Neural-network predictions for materials that may not exist (not calculations).

Al3 Pt2 Y1 (P6/mmm) was studied in ML-r²SCAN, where its phonon free energy at 50 K equals 35.2 meV atom⁻¹.

Cu2 Mg2 Mo3 Na4 O12 Sn1 (P-3m1) was studied in ML-r2SCAN+U, where its phonon free energy at 50 K equals 62.3 meV atom⁻¹.